# Neural-network predictions

Pt(111)/KCl(001) / ML-r2SCAN+rVV10 with HSE06 band edges / electron barrier 3.73 eV
MnZr<sub>4</sub>N<sub>5</sub> (I4, No. 79) / ML-r2SCAN / predicted band gap 0.00 eV